Estimated by a model fitted to DFT

{"formula": "Fm3̄m CdF₂ (110) covered by Pnma Sb₂S₃ (100)", "xc": "surrogate r²SCAN+rVV10", "work of separation (WoS) [J/m2]": 0.47}
{"formula": "R-3m Bi4Se3(0001) on F-43m InP(111)B", "xc": "surrogate r²SCAN+rVV10", "remark": "this method failed a lab check: work of separation", "work of separation (WoS) [J/m2]": 0.44}
{"formula": "Fm-3m Rh(110) on Pnma GeSe(001)", "xc": "surrogate r²SCAN+rVV10", "remark": "this method failed a lab check: work of separation", "work of separation (WoS) [J/m2]": 2.63}
{"formula": "Fm3̄m Ni (111) covered by P4₂/mnm CoGa₃ (100)", "xc": "surrogate r²SCAN+rVV10", "work of separation (WoS) [J/m2]": 3.42}